Values estimated by a neural network for known or invented materials (not simulated directly):

Q: What does ML-r²SCAN+rVV10 give for Mn$_5$S$_8$ [F$\bar{4}$3m]?
A: The formation enthalpy is -0.84 eV atom⁻¹.

Q: What does ML-r2SCAN give for Y4Sn2Pt3Rh3 [P1]?
A: The formation enthalpy is -1.02 eV atom⁻¹.

Q: What does ML-r2SCAN give for Ag$_4$TaGe$_3$ [I4/mcm]?
A: The formation enthalpy is 0.15 eV atom⁻¹.

Q: What does ML-r2SCAN give for NpSc$_2$O$_6$ [Amm2]?
A: The formation enthalpy is -3.46 eV atom⁻¹.

Q: What does ML-r2SCAN give for Mo$_2$ErSi$_2$ [I4/mmm]?
A: The formation enthalpy is -0.57 eV atom⁻¹.

Task: estimate the ML-r2SCAN result for Al$_3$Cr$_2$Ta$_4$C$_3$ [C2/c].
Answer: formation enthalpy -0.44 eV atom⁻¹

Task: estimate the ML-r2SCAN result for Mg16ZnAl12 [Cm].
Answer: formation enthalpy 0.00 eV atom⁻¹

Task: estimate the ML-r²SCAN+rVV10 result for V$_{16}$H$_{15}$FN$_2$Pd [C2/c].
Answer: formation enthalpy -0.46 eV atom⁻¹